Estimated by a model fitted to DFT

compound; space group; system; theory; remark; result
gallium arsenide; -; complex of Ag at the Ga position and Fe at an interstitial site; surrogate HSE06; shallow levels aren't counted; transition level above valence band (+1/0) 0.04 eV
monoclinic hafnium oxide; P21/c, #14; complex of Si at the Hf position and Li at an interstitial site; ML-predicted HSE06; -; binding energy (positive if they attract) (Si_Hf(0) + Li_i(+1) → Si_Hf–Li_i(+1)) 0.9 eV
ZnSe; F-43m; Zr migration by the interstitial mechanism, zinc-blende, charge +4; ML-r²SCAN; -; migration barrier 1.67 eV
germanium; -; complex of a single vacancy and Co at an interstitial site; ML-estimated HSE06; -; binding energy (positive if they attract) (v_Ge(-1) + Co_i(+1) → v_Ge–Co_i(0)) 1.26 eV
HfZrO4; Pc; W on Hf's site next to interstitial Co, an ordered alloy; ML-HSE06; shallow levels aren't counted; transition level above valence band (+4/+3) 2.25 eV
C; Fd-3m; interstitial F next to interstitial vanadium (V, which isn't a vacancy); ML-estimated HSE06; -; binding energy (positive if they attract) (between neutral defects) 5.78 eV
IGZO; P2/m, #10; complex of Cr at an interstitial site and F at an interstitial site, an ordered alloy; ML-HSE06; -; binding energy (positive if they attract) (between neutral defects) 2.78 eV
theta-alumina; -; complex of Sr at the Al position and Mn at an interstitial site; ML-HSE06; -; binding energy (positive if they attract) (Sr_Al(-1) + Mn_i(+1) → Sr_Al–Mn_i(0)) 0.83 eV
2H-MoS2; P63/mmc; F on S's site next to interstitial Li; estimated HSE06; shallow levels aren't counted; transition level above valence band (+2/+1) 0.15 eV
indium phosphide; -; complex of N at the P position and Sn at the In position; ML-HSE06; -; binding energy (positive if they attract) (Fermi level at mid-gap) -0.08 eV
gallium phosphide; -; diffusion of interstitial As, +3 charge state; ML-estimated r²SCAN; -; migration barrier 1.55 eV
gallium nitride; -; complex of Fe at the Ga position and La at the Ga position; estimated HSE06; -; binding energy (positive if they attract) (Fe_Ga(0) + La_Ga(+1) → Fe_Ga–La_Ga(+1)) 0.44 eV
diamond cubic Si; Fd-3m; interstitial Fe next to interstitial O; ML-HSE06; -; binding energy (positive if they attract) (Fermi level at the conduction band's bottom) 0.43 eV
LaAlO3; R-3c; H migration by the interstitial mechanism, rhombohedral, charge -1; surrogate r²SCAN; -; migration barrier 0.93 eV
β-gallium oxide; C2/m, #12; complex of P at the O position and Si at the Ga position; surrogate HSE06; -; binding energy (positive if they attract) (P_O(+1) + Si_Ga(+1) → P_O–Si_Ga(+2)) -0.6 eV
tetragonal SrTiO3; I4/mcm; C on O's site next to interstitial O; ML-HSE06; -; binding energy (positive if they attract) (C_O(0) + O_i(-2) → C_O–O_i(-2)) 0.9 eV